Approximate values: calculated results with some random noise added.

Density functional theory with approximate PBE0 puts the pairing energy for (N_O–Si_Ga)⁵⁺ from N_O⁴⁺ + Si_Ga⁺ (isolated defects minus complex) for a complex of a N-for-O substitution and a Si-for-Ga substitution (N_O–Si_Ga) in beta-gallium oxide (remark: N_O–Si_Ga(+5) is lower with its parts further apart; N_O–Si_Ga(+5) has rearranged away from the named sites; the host may rearrange around N_O–Si_Ga(+5); N_O–Si_Ga(+5) may not be converged) at about -1.80 eV.
For reference, the approximate r2SCAN+rVV10 with HSE06 band edges barrier height for electrons going from the substrate to the film for Pnma LaYO3(110) on Pnna BiTaO4(010) is about 2.0 eV.
As for an interstitial copper atom at the interface of AlN grown on (0001)-oriented GaN (2.85×10¹⁴ cm⁻²), the energy of segregation to the interface from within AlN with approximate DFT (r2SCAN) comes out at about -0.53 eV.
The approximate hybrid DFT (HSE06) number for the pairing energy for neutral defects (isolated defects minus complex) of a complex of an Y-for-Al substitution and a vacancy on the Al sublattice (Y_Al–V_Al) in AlN (aluminum nitride) (remark: Y_Al–v_Al can rearrange into a lower defect; v_Al can rearrange into a lower defect) is about 0.43 eV.
The short answer is that the approximate DFT (r2SCAN) upper limit of the migration energy for three-dimensional diffusion for Beᵢ diffusion in rutile tin dioxide (P4₂/mnm, doubly positive) is about 2.5 eV.
With exchange and correlation described by approximate hybrid DFT (HSE06), the migration energy barrier along the [0 0 1] direction for Ta migration by the interstitial mechanism in HfO2 (Pca21, polar orthorhombic, charge +2, unpaired electrons: 1) (remark: r2SCAN's barrier changed by +0.33 eV from the smaller supercell to the larger, so it may not be converged in the cell's size) is 2.86 eV.
The short answer is that the approximate r2SCAN+rVV10 with HSE06 band edges barrier height for electrons going from the substrate to the film for the RuSe₂(100) (Pa3̄)/CuAlO₂(011̄2) (R3̄m) heterointerface is about -2.69 eV.
According to approximate DFT (r2SCAN), the energy of segregation to the interface from within GaAs for C_As at the Al₀.₂₅Ga₀.₇₅As/GaAs(001) interface (1.56×10¹⁴ cm⁻²) equals -0.17 eV.
For the trap level Et − Ev (2+/+) of a complex of a substitutional Ge dopant and a substitutional Te dopant (Ge_Si–Te_Si) in Si (silicon), approximate DFT (r2SCAN) yields 0.05 eV.
Question: For diffusion of the N_O-V_O complex in tetragonal strontium titanate (I4/mcm, singly positive) (remark: The test that the top is a first-order saddle didn't settle), what is the highest transition state energy for dopant hopping in approximate DFT (r2SCAN)? Answer: about 1.47 eV.
Within the approximate hybrid DFT (HSE06) approximation, the donor ionization energy (+/0) for F on O's site next to a vacancy of Si in Si2N2O (Cmc21) (remark: the host may rearrange around F_O–v_Si(+1); the host may rearrange around F_O–v_Si(0)) takes the value 4.25 eV.
We consider the LuNiSb(110) (F4̄3m)/YScO₃(100) (Pnma) heterointerface, for which the approximate r2SCAN+rVV10 with HSE06 band edges barrier height for holes going from the film to the substrate is 4.27 eV.
